# Properties predicted by machine learning (not first-principles results)

At the ML-DFT (r2SCAN) level, Rh$_2$Te$_3$ (P2$_1$/m) shows a cohesive energy with SOC of 3.71 eV atom⁻¹.
According to ML-r²SCAN+rVV10, ZnMn$_{14}$Ca$_2$Ba$_7$Sb$_{16}$ (P$\bar{3}$m1) has a cohesive energy with SOC of 3.57 eV atom⁻¹.